Calculated results with some random noise added

A complex of a Zr atom occupying an Y lattice site and a Hf atom occupying an Y lattice site in bixbyite Y2O3 was studied in approximate DFT-HSE06, where its transition level above valence band (0/-1) equals 5.35 eV.
Within approximate DFT-HSE06, a complex of a Zn atom occupying an Al lattice site and a C atom occupying an Al lattice site in sapphire (Al2O3) (remark: C_Al–Zn_Al(-6) has rearranged away from the named sites; the host may rearrange around C_Al–Zn_Al(-6); C_Al–Zn_Al(-6) may not be converged; the host may rearrange around C_Al(-3)) is found to have a binding energy (positive if they attract) (Fermi level at the conduction band's bottom) of 2.23 eV.
A vacancy of O next to a vacancy of Sr in tetragonal SrTiO3 (I4/mcm) was studied in approximate DFT-HSE06 (remark: sensitive to the host's soft mode; the perfect host can distort, which the reference lacks), where its binding energy (positive if they attract) (Fermi level at mid-gap) equals -0.27 eV.
Within approximate DFT-HSE06, a complex of a Sb atom occupying a Sn lattice site and a N atom occupying an O lattice site in cassiterite (SnO2) is found to have a binding energy (positive if they attract) (between neutral defects) of 0.4 eV.